Estimates for ideal, clean interfaces

Compound & Method & Remark & Separation work [J m-2] \\
\hline
Ti3AlN (110) on AlAs (110) & ML-estimated r2SCAN+rVV10 & this method failed a lab check: work of separation & 2.89 \\
Nb (110) on Y2GeO5 (20-1) & ML-estimated r2SCAN+rVV10 & this method failed a lab check: work of separation & 2.19 \\
ZrSi2 (021) on hexagonal Co (0001) & ML-estimated r2SCAN+rVV10 & - & 3.48 \\
VB (010) on Nb3Sn (110) & ML-estimated r2SCAN+rVV10 & - & 5.22 \\
SrHCl (001) on GaAs (110) & ML-estimated r2SCAN+rVV10 & - & 0.21 \\
ScGe (111) on IrSi (011) & ML-estimated r2SCAN+rVV10 & - & 2.47 \\
ZrN (100) on HoNiSb (110) & ML-estimated r2SCAN+rVV10 & this method failed a lab check: work of separation & 1.77 \\
SiC (110) (F-43m) on SnTe (110) & ML-estimated r2SCAN+rVV10 & - & 1.67 \\